Predictions of a model fitted to DFT for materials that may not exist

ML-DD-RSH-CAM run on GaSb (space group P63mc), Cr on Ga's site (remark: further charges may be stable) finished: (+1/0) charge transition level above the VBM = 0.01 eV
ML-r2SCAN+rVV10 with HSE06 band edges run on Hf3ZrS8 (space group R-3m, no. 166), Al_Zr defect (remark: further charges may be stable) finished: (+1/0) charge transition level above the VBM = 0.21 eV
ML-HSE06 hybrid DFT run on Cu8GeS6 (space group Pna2_1, no. 33), F_S defect (remark: further charges may be stable) finished: (+1/0) charge transition level above the VBM = 1.41 eV
ML-HSE06 hybrid DFT run on Ti3O3N2 (space group Cm, no. 8), H_i defect (remark: further charges may be stable) finished: (+1/0) charge transition level above the VBM = 2.92 eV
ML-HSE06 hybrid DFT run on MgGeAs2 (space group I-42d), Co on Mg's site (remark: further charges may be stable) finished: (+1/0) charge transition level above the VBM = 0.01 eV
ML-DD-RSH-CAM run on CdZnSe2 (space group I-42d, no. 122), Zn_Se defect (remark: further charges may be stable) finished: (+1/0) charge transition level above the VBM = 1.94 eV
ML-HSE06 hybrid DFT run on W3Te2Se4 (space group P-6m2, no. 187), Se_W defect (remark: further charges may be stable) finished: (+1/0) charge transition level above the VBM = 0.36 eV
ML-r2SCAN+rVV10 with HSE06 band edges run on DyY2Tl3S6 (space group P-6, no. 174), V_S defect (remark: further charges may be stable; 4f levels left out) finished: (+1/0) charge transition level above the VBM = 1.24 eV
ML-r2SCAN with HSE06 band edges run on K4As2O7 (space group C2/c, no. 15), As_i defect (remark: further charges may be stable) finished: (+1/0) charge transition level above the VBM = 3.64 eV
ML-HSE06 hybrid DFT run on Mg2SbN3 (space group Cmc2_1, no. 36), Se_Sb defect (remark: further charges may be stable) finished: (+1/0) charge transition level above the VBM = 2.37 eV
ML-r2SCAN+rVV10 with HSE06 band edges run on PbCuScSe2S (space group Cmcm, no. 63), Pb_Cu defect (remark: further charges may be stable) finished: (+1/0) charge transition level above the VBM = 1.62 eV
ML-r2SCAN with HSE06 band edges run on SrZr(PO4)2 (space group P-1, no. 2), La_Sr defect (remark: further charges may be stable) finished: (+1/0) charge transition level above the VBM = 4.96 eV
ML-HSE06 hybrid DFT run on MgBeSn2As4 (space group I-4), V on Be's site (remark: further charges may be stable) finished: (+1/0) charge transition level above the VBM = 0.74 eV
ML-r2SCAN with HSE06 band edges run on Cd2AlTaO6 (space group P2_1/c, no. 14), Al_Ta defect (remark: further charges may be stable) finished: (+1/0) charge transition level above the VBM = 0.89 eV
ML-HSE06 hybrid DFT run on AgPtO2 (space group P2/m, no. 10), H_i defect (remark: further charges may be stable) finished: (+1/0) charge transition level above the VBM = 1.66 eV
ML-r2SCAN+rVV10 with HSE06 band edges run on Bi2Te2S (space group R-3m), Se on Bi's site (remark: further charges may be stable) finished: (+1/0) charge transition level above the VBM = 0.47 eV
ML-DD-RSH-CAM run on zinc carbodiimide (ZnCN2) (space group I-42d, no. 122), Fe_Zn defect (remark: further charges may be stable) finished: (+1/0) charge transition level above the VBM = 2.23 eV
ML-r2SCAN with HSE06 band edges run on zirconium titanate (ZrTiO4) (space group P2/c, no. 13), Ga_Ti defect (remark: further charges may be stable) finished: (+1/0) charge transition level above the VBM = 0.66 eV
ML-r2SCAN+rVV10 with HSE06 band edges run on aluminium arsenide (AlAs) (space group F-43m, no. 216), V_As defect (remark: further charges may be stable) finished: (+1/0) charge transition level above the VBM = 1.30 eV
ML-HSE06 hybrid DFT run on MgCd3S4 (space group P-43m, no. 215), Cd_S defect (remark: further charges may be stable) finished: (+1/0) charge transition level above the VBM = 2.14 eV
ML-HSE06 hybrid DFT run on MgGa2SiAs4 (space group I-42m, no. 121), Al_Mg defect (remark: further charges may be stable) finished: (+1/0) charge transition level above the VBM = 1.59 eV
ML-DD-RSH-CAM run on AgGaSnO4 (space group I-4, no. 82), Ga_Sn defect (remark: further charges may be stable) finished: (+1/0) charge transition level above the VBM = 0.86 eV
ML-HSE06 hybrid DFT run on Sb2Te2S (space group R-3m), F on S's site (remark: further charges may be stable) finished: (+1/0) charge transition level above the VBM = 0.44 eV
ML-HSE06 hybrid DFT run on Mg3V2O8 (space group R-3m), Cl on O's site (remark: further charges may be stable) finished: (+1/0) charge transition level above the VBM = 2.68 eV